Machine-learning estimates, not calculations

We ran ML-estimated HSE on Si on Hf's site next to interstitial Li in monoclinic HfO2 (space group P21/c) and found that its association energy (neutral defects, > 0 is attractive) is 1.8 eV.